Machine-learning estimates, not calculations

| compound | functional | remark | work of separation [J/m^2] |
|---|---|---|---|
| CoAl(110) on B-ended ReB2(0001) (rhenium diboride structure) | ML-estimated r²SCAN+rVV10 | this method has passed no lab check, and failed one on pairs that react | 3.32 |
| Fm-3m CaS(100) on Pnma K2SO4(001) | ML-estimated r²SCAN+rVV10 | - | 0.32 |
| Pnnm CrB4(100) on Fd-3m ZnAl2O4(100) | ML-estimated r²SCAN+rVV10 | this method failed a lab check: work of separation | 3.66 |
| I4/mmm In(110) on Fd-3m SrPd2(110) | ML-estimated r²SCAN+rVV10 | - | 2.32 |
| Pm-3m Pd3Sn(111) on I4/mcm Mo5Ge3(101) | ML-estimated r²SCAN+rVV10 | - | 3.06 |
| Mg(0001)–rutile-type RuO2(110) interface | ML-estimated r²SCAN+rVV10 | this method has passed no lab check, and failed one on pairs that react | 3.27 |
| P42/mnm GeO2(100) on P-3m1 MgBr2(0001) | ML-estimated r²SCAN+rVV10 | - | 0.16 |
| P41212 Ti5Si4(101) on I4/mmm Ca4Bi2O(001) | ML-estimated r²SCAN+rVV10 | this method failed a lab check: work of separation | 1.16 |
| Pna21 ZnSiN2(010) on I4/mmm SrO2(001) | ML-estimated r²SCAN+rVV10 | - | 1.75 |
| Immm Nb3B4(001) on I41md NbP(101) | ML-estimated r²SCAN+rVV10 | - | 3.95 |
| Pm-3n Mo3Ge(100) on P63/mmc Mg(10-11) | ML-estimated r²SCAN+rVV10 | - | 2.54 |
| P-62m Pd2Si(0001) on P63/mmc Al5C3N(0001) | ML-estimated r²SCAN+rVV10 | this method failed a lab check: work of separation | 2 |